Estimated by a model fitted to DFT

Within estimated r²SCAN+rVV10, trigonal CaSb2O6 (10-12) grown on kesterite Cu2ZnSnS4 (100) is found to have a work of separation per unit area of 1 J/m². I4/mmm Gd2BiO2(103) on P63/mmc Co(10-10) was studied in estimated r²SCAN+rVV10, where its work of separation per unit area equals 2.1 J/m². Pt(111) on LiTaO3(10−10) (lithium niobate structure) was studied in estimated r²SCAN+rVV10 (remark: this method failed a lab check: a work of adhesion's change between two substrates), where its interface separation energy equals 1.2 J/m². Within estimated r²SCAN+rVV10, cubic V3Sb (110) grown on sulvanite-type Cu3TaTe4 (110) (remark: this method failed a lab check: work of separation) is found to have a work of separation per unit area of 2.8 J/m². Ca(001) on Na2O(110) (antifluorite structure) was studied in estimated r²SCAN+rVV10 (remark: this method failed a lab check: a work of adhesion's change between two substrates), where its interface separation energy equals 1 J/m². Within estimated r²SCAN+rVV10, tetragonal BaTiO3 (100) grown on cubic K2SiF6 (111) is found to have a work of separation per unit area of 0.4 J/m². P42/mnm MoO2(100) on P4/mbm V3B2(110) was studied in estimated r²SCAN+rVV10, where its work of separation per unit area equals 3.9 J/m². Within estimated r²SCAN+rVV10, cubic LaPb3 (100) grown on D022 NbGa3 (001) is found to have a work of separation per unit area of 1.8 J/m². the Ir (111)–MoO3 (100) interface was studied in estimated r²SCAN+rVV10 (remark: this method failed a lab check: a work of adhesion's change between two substrates), where its interface separation energy equals 1 J/m². Within estimated r²SCAN+rVV10, fcc Pt (111) grown on hexagonal Re (10-10) is found to have a work of separation per unit area of 5.5 J/m². Within estimated r²SCAN+rVV10, AlB2-type YSi2 (10-10) grown on hexagonal LiPd (10-11) is found to have a work of separation per unit area of 2.5 J/m². Within estimated r²SCAN+rVV10, Pnma Cr3C2(001) on P63/mmc Ho(10-10) is found to have a work of separation per unit area of 3.7 J/m². hexagonal Cd (0001) grown on rhombohedral Pt3Te4 (0001) was studied in estimated r²SCAN+rVV10, where its work of separation per unit area equals 0.7 J/m². Within estimated r²SCAN+rVV10, cubic NiAl (111) grown on orthorhombic Ru4Si3 (001) is found to have a work of separation per unit area of 3.6 J/m². Within estimated r²SCAN+rVV10, Cmcm SrSn(010) on I41/amd LuPO4(110) (remark: this method failed a lab check: work of separation) is found to have a work of separation per unit area of 0.9 J/m². Within estimated r²SCAN+rVV10, hexagonal Sr (10-10) grown on rock-salt LiI (110) (remark: this method failed a lab check: work of separation) is found to have a work of separation per unit area of 0.4 J/m². trigonal SiO2 (10-10) grown on rhombohedral KYS2 (10-14) was studied in estimated r²SCAN+rVV10, where its work of separation per unit area equals 1.3 J/m². the Pd (111)–LaB6 (111) interface was studied in estimated r²SCAN+rVV10 (remark: this method has passed no lab check, and failed one on pairs that react), where its interface separation energy equals 3 J/m². Within estimated r²SCAN+rVV10, orthorhombic YGe (010) grown on fcc Ag (111) is found to have a work of separation per unit area of 1.8 J/m². Within estimated r²SCAN+rVV10, L12 VRh3 (100) grown on orthorhombic FeSe2 (101) (remark: this method failed a lab check: work of separation) is found to have a work of separation per unit area of 2.8 J/m². the NiAl (110)–ZrC (110) interface was studied in estimated r²SCAN+rVV10 (remark: this method has passed no lab check, and failed one on pairs that react), where its interface separation energy equals 3.5 J/m². trigonal V6C5 (0001) grown on hexagonal BaAgP (0001) was studied in estimated r²SCAN+rVV10 (remark: this method failed a lab check: work of separation), where its work of separation per unit area equals 1 J/m². Within estimated r²SCAN+rVV10, P63mc MoN(11-20) on R3m NiS(10-11) is found to have a work of separation per unit area of 3 J/m². rhombohedral RbTmO2 (10-14) grown on rhombohedral BiI3 (01-12) was studied in estimated r²SCAN+rVV10, where its work of separation per unit area equals 0.5 J/m².